Crystal & Space group & Method & Enthalpy of formation [eV/atom] \\
\hline
AlSrTlF$_{6}$ & Imma & ML-r²SCAN & -3.6 \\
Al$_{2}$Rh$_{3}$Nb & Pm & ML-r²SCAN & -0.9 \\
SrSe & P$\bar{3}$m1 & ML-rev-vdW-DF2 & -2.2 \\
Ag3Co4Er9InY3 & Pbcm & ML-r²SCAN & -0.3 \\
USc$_{2}$NpLu$_{2}$Ca$_{2}$O$_{12}$ & P$\bar{1}$ & ML-r²SCAN+U & -3.7 \\
BFeO$_{4}$ & I4$_{1}$md & ML-HSE & -1.5 \\
IrAg$_{2}$TlCl$_{6}$ & R$\bar{3}$ & ML-r²SCAN+rVV10 & -0.8 \\
Co$_{4}$LaO$_{8}$ & P$\bar{1}$ & ML-r²SCAN+U & -1.6 \\